Note: every value here is a machine-learned estimate of the named method's result; none was calculated or measured. Some random noise has been added.

Next is substitutional Mg placed at the TaC-on-Si(001) interface (remark: an idealized interface), where ML-estimated r2SCAN puts the segregation energy (negative when the best interface site is more stable than a site inside the semiconductor) at -3.4 eV.
This section concerns an interstitial Pt atom at the buried interface of Ti-covered Ge(110) (remark: an idealized interface), whose segregation energy (dopant energy at the best interface site minus that inside the semiconductor) in ML-estimated r2SCAN is about -3.3 eV.
With the ML-estimated r2SCAN functional, the minimum segregation energy (interface minus semiconductor interior, at the most favourable site) for the Al_i defect at the interface that Si(111) forms with Lu (hcp) (remark: an idealized interface) works out to about -2.5 eV.
In this work, the bulk-to-interface transfer energy (dopant energy at the best interface site minus that in the semiconductor) for substitutional Mg on the Ge site at the interface of Ti on Ge(110) (remark: an idealized interface) at the ML-estimated r2SCAN level is about -1.9 eV.
Q: What is the ML-estimated r2SCAN interfacial dopant segregation energy for the Hf interstitial at the interface between YGe (CrB type) and Si(111) (remark: an idealized interface)? A: about -1.9 eV.
In ML-estimated r2SCAN, the segregation energy (negative when the best interface site is more stable than a site inside the semiconductor) associated with a single Hf interstitial at the buried interface of La-covered SiGe(001) (remark: an idealized interface) is -2.1 eV.
For a system consisting of an interface between Nb3Sn (relaxed from COD 1523423) and Si(001) containing Ge occupying one Si site (remark: an idealized interface), the ML-estimated r2SCAN segregation energy is about 0.4 eV.
The ML-estimated r2SCAN value of the energy of segregation (dopant at the optimal interface site minus dopant in the semiconductor) for the Mo3Ge/Si(001) interface with interstitial Pt (remark: an idealized interface) is about -3.5 eV.
